Estimates for ideal, clean interfaces

Calculations on the hexagonal WN(10-10)/hexagonal CdSe(0001)A interface with ML-predicted r²SCAN+rVV10 (remark: this method failed a lab check: work of separation) yield a work per unit area to separate the interface into two free surfaces of 0.42 J/m^2.